Neural-network predictions for materials that may not exist (not first-principles results)

SiSeS (P2₁/c), chlorine on the sulfur site (Cl_S), Δμ at the growth limit of lowest defect ΔHf; ML-r²SCAN+rVV10 with HSE06 band edges (remark: further charges may be stable); ΔEf(q = -1) with the Fermi energy at the VBM: 4.0 eV
MgCdGe₂As₄ (I4̄), gallium on the germanium site (Ga_Ge), Δμ at the growth limit of lowest defect ΔHf; ML-r²SCAN+rVV10 with HSE06 band edges (remark: further charges may be stable); ΔEf(q = -1) with the Fermi energy at the VBM: 0.9 eV
β-thallium tellurite, lead on the thallium site (Pb_Tl), Δμ at the growth limit of lowest defect ΔHf; ML-r²SCAN+rVV10 with HSE06 band edges (remark: further charges may be stable); ΔEf(q = -1) with the Fermi energy at the VBM: 3.9 eV
InSb (P63mc), C on Sb's site, in the growth that favours it most; ML-r²SCAN+rVV10 with HSE06 band edges (remark: further charges may be stable); ΔEf(q = -1) with the Fermi energy at the VBM: 3.1 eV